triclinic CoSrP2O7 (space group P-1) / ML-r2SCAN+U and HSE06 / reflectance below the gap 0.0636
orthorhombic Ta4FeZnO12 (space group Cmmm) / ML-r2SCAN+U and HSE06 / reflectance below the gap 0.139
orthorhombic CdCu2PS4 (space group Pmn2_1) / ML-r2SCAN meta-GGA / reflectance below the gap 0.213
monoclinic Sc2Si2O7 (space group C2/m) / ML-HSE06 hybrid DFT / reflectance below the gap 0.079
monoclinic BiYb3O2F8 (space group C2/m) / ML-HSE06 hybrid DFT / reflectance below the gap 0.069
cubic AgLi2Sb (space group F-43m) / ML-HSE06 hybrid DFT / reflectance below the gap 0.336
EuBi2O4I (space group Pnma) / ML-HSE06 hybrid DFT / reflectance below the gap 0.167
trigonal BaCo2As2O8 (space group P-3) / ML-HSE06 hybrid DFT / reflectance below the gap 0.0640
TaNbSnO6 (space group C2/c) / ML-HSE06 hybrid DFT / reflectance below the gap 0.149
orthorhombic YbCs3P2O8 (space group Pmm2) / ML-HSE06 hybrid DFT / reflectance below the gap 0.0567
orthorhombic Ca3Li4P4 (space group Immm) / ML-HSE06 hybrid DFT / reflectance below the gap 0.210
cubic CdTeMoS2 (space group P2_13) / ML-HSE06 hybrid DFT / reflectance below the gap 0.263